Estimated by a model fitted to DFT

{"formula": "3C-SiC", "case": "diffusion of the Ba_C-V_C complex, charge state -4", "xc": "surrogate HSE06", "migration barrier [eV]": 4.49}